CsSmGeS4 (space group P212121) by ML-GW (G0W0 from r2SCAN) (remark: 4f levels left out) => estimated band gap Eg 4.35 eV
interface of Si0.59375Ge0.40625 with Si0.6875Ge0.3125, strained to Si (001) by ML-HSE06 with spin–orbit coupling (remark: this method failed a lab check) => CBO (Si0.6875Ge0.3125 − Si0.59375Ge0.40625) -0.04 eV